Source of all values: a machine-learned model estimating the named method's output, not calculations or measurements. Some random noise has been added.

The predicted film-substrate work of separation (including relaxation, with the impurity remaining on the surface where it is more stable) for the Ag(001)/wurtzite-structured ZnO(10$\bar{1}$0) interface with H impurities at 1.1e15 cm⁻² (remark: this method failed a lab check: a work of adhesion's change between two substrates), using ML-predicted r²SCAN+rVV10, is 1.1 J/m^2.
System: diamond cubic Si (Fd-3m) containing the Ti_i defect attached to a complex of one vacancy and three Bi on adjoining lattice sites (remark: all defects neutral); functional: ML-predicted HSE; incremental interstitial binding energy: 1.41 eV.
System: silicon containing an extra S atom between lattice sites attached to a cluster of one Be substituted next to a vacancy; functional: ML-predicted HSE; interstitial detachment energy (cost of moving the added interstitial far from the cluster, all species neutral): about 5.9 eV.
Within the ML-predicted HSE approximation, the binding energy of the complex for neutral defects (positive means attraction) for a nitrogen–lithium defect pair (N_P–Li_i) in InP takes the value 0.7 eV.
Estimated binding energy of the complex (neutral pair from neutral constituents, positive if bound) for Au on Ge's site next to O on Ge's site in diamond-cubic Ge (Fd-3m) (ML-predicted HSE): 1.1 eV.
ML-predicted HSE puts the binding energy (positive if they attract) (between neutral defects) for the Ni_Al–P_O complex in alpha-Al₂O₃ at 2.2 eV.
At the ML-predicted HSE level, the pairwise binding energy for the Nb_Mo substitutional defect and Sb substituting for Mo in adjacent positions in the ML MoSe$_2$ lattice (remark: all defects neutral) is 0.6 eV.
In ML-predicted HSE, the overall binding energy associated with a single BBeV defect in diamond cubic silicon (remark: all defects neutral) is 2.32 eV.
